Neural-network predictions for real and hypothetical materials (not calculations)

1. amorphous Ge18Si4Se78: ML-r2SCAN+D3 (remark: a learned potential made the glass) predicted gap without tail states 1.79 eV
2. MgO in P63/m, (0001) surface: ML-r2SCAN surface energy 0.94 J/m2
3. two-layer LuS3: ML-r2SCAN+rVV10 (remark: this method failed a lab check) work of separation 0.353 J/m²
4. tetragonal trisodium vanadate(112) in I4/mmm: ML-r2SCAN ionization potential 4.36 eV
5. monoclinic Cs4P2Se9(11-1) in C2/c: ML-r2SCAN surface energy 0.14 J/m2
6. Sr2MgUO6 in P21/c: ML-r2SCAN electronic permittivity 3.90
7. triclinic Ca2Y2O5 in P-1, yttrium-on-calcium antisite: ML-r2SCAN with HSE06 band edges (remark: further charges may be stable) transition level above valence band (+1/0) 5.15 eV
8. trigonal BaAg2S2(10-10) in P-3m1, from the bulk band edges: ML-r2SCAN ionization potential 3.94 eV